Surrogate-model predictions

| crystal | functional | remark | work of separation [J/m²] |
|---|---|---|---|
| Fd-3m LiGa(110) on P6/mmm TiB2(10-11) | estimated r2SCAN+rVV10 | - | 2.07 |
| cubic Ta(100) grown on tetragonal ScVO4(101) | estimated r2SCAN+rVV10 | this method failed a lab check: work of separation | 2.42 |
| cubic HoRh(110) grown on monoclinic TaAs2(20-1) | estimated r2SCAN+rVV10 | - | 2.73 |
| Fm-3m HfN(100) on I4/mmm Ba2ZnN2(001) | estimated r2SCAN+rVV10 | this method failed a lab check: work of separation | 1.39 |
| Y(0001)/YB-terminated YB2(11−21) | estimated r2SCAN+rVV10 | this method has passed no lab check, and failed one on pairs that react | 2.79 |
| orthorhombic PtSi(100) grown on orthorhombic CuSbS2(001) | estimated r2SCAN+rVV10 | this method failed a lab check: work of separation | 1.78 |
| cubic Ti3InN(100) grown on cubic RbAu(110) | estimated r2SCAN+rVV10 | this method failed a lab check: work of separation | 1.23 |
| Nb(110)/LaGaO3(120) | estimated r2SCAN+rVV10 | this method failed a lab check: a work of adhesion's change between two substrates | 2.35 |